crystal & space group & method & remark & result \\
\hline
TiMn$_{2}$Co$_{5}$ & #139 & ML-DFT (r2SCAN) & - & bulk modulus B 166 GPa \\
Na$_{2}$Ta$_{4}$Mo$_{2}$O$_{17}$ (0001) & #150 & ML-DFT (r2SCAN) & - & ionization energy 8.3 eV \\
amorphous Nb33Al25Y23Zr19 oxide & - & ML-DFT (r2SCAN) & a learned potential made the glass & low-frequency dielectric constant 19 \\
Fe$_{2}$As deposited on c-BN(001) & - & ML-DFT (r2SCAN) & - & interfacial energy σ 4.6 J/m^2 \\